Rough figures, taken from calculations and perturbed at random

formula; symmetry; case; theory; remark; result
alpha-Al2O3; -; substitutional Y on the Al site as a nearest neighbour of the Y_Al substitutional defect; approximate HSE06; -; transition level above valence band (0/-1) 7.59 eV
monoclinic HfO2; P21/c; In on Hf's site next to Mg on Hf's site; approximate HSE06; the host may rearrange around In_Hf–Mg_Hf(0); ε(0/-1) − E_V 1.06 eV
β-Si3N4; -; Hf on Si's site; approximate HSE06; some electrons of Hf_Si(-2) may be the host's own; transition level above valence band (-1/-2) 5.21 eV
cubic Y2O3; -; F on O's site next to a vacancy of O; approximate HSE06; F_O–v_O(-1) has rearranged away from the named sites; position of the -1/-2 level above the VBM 5.77 eV
β-Ga2O3; C2/m; Mg-on-Ga substitution directly beside substitutional Mg on the Ga site; approximate HSE06; -; thermodynamic 0/-1 level above the valence band 0.51 eV
zinc-blende CdTe; -; As at a Te site beside Ag on the Cd site; approximate HSE06; the host may rearrange around Ag_Cd–As_Te(0); energy of the +2/0 transition above the valence band top -0.63 eV
wurtzite AlN; -; first-neighbour pair formed by an empty N lattice site and the Hf-on-Al substitution; approximate HSE06; -; thermodynamic charge transition level (-1/-2) from the valence band 4.6 eV
m-ZrO2; -; F at a site normally held by O next to the F_i defect; approximate HSE06; F_O–F_i can rearrange into a lower defect; transition level above valence band (+1/0) 0.84 eV
4H-SiC; P63mc; Ga at a Si site beside Be on the Si site; approximate HSE06; "Be_Si–Ga_Si(+1) may not be converged; at or just beyond a band edge in HSE06"; position of the +1/0 level above the VBM 0.32 eV
hexagonal BN; -; B_N-H_i complex; approximate HSE06; -; transition level above valence band (0/-1) 2.7 eV
zinc-blende GaAs; -; As_Ga-V_Ga pair; approximate HSE06; As_Ga–v_Ga can rearrange into a lower defect; position of the 0/-1 level above the VBM 0 eV
bulk 2H-WSe2; -; phosphorus in place of one selenium atom beside substitutional oxygen on the selenium sublattice; approximate HSE06; at or just beyond a band edge in HSE06; thermodynamic charge transition level (+1/0) from the valence band -0.42 eV
Hf0.5Zr0.5O2 in hafnia's polar orthorhombic form, with Hf and Zr in alternate (001) planes; -; F_O substitution paired with scandium replacing a hafnium atom; approximate HSE06; -; thermodynamic charge transition level (-1/-2) from the valence band 5.66 eV
GaSb-I; -; nearest-neighbor pair of Si replacing a Sb atom and Ga replacing a Sb atom; approximate HSE06; -; energy of the -1/-2 transition above the valence band top 0.8 eV
wurtzite ZnO; P63mc; complex of an Al_Zn substitution and a H_i interstitial; approximate HSE06; at or just beyond a band edge in HSE06; transition level above valence band (+2/0) 2.39 eV
alpha-quartz SiO2; -; Ge_Si-V_Si pair; approximate HSE06; "Ge_Si–v_Si(-1) may not be converged; Ge_Si–v_Si(-2) can rearrange into a lower defect; Ge_Si–v_Si(-2) may not be converged; Ge_Si–v_Si can rearrange into a lower defect"; E(-1/-2) − E_VBM 5.18 eV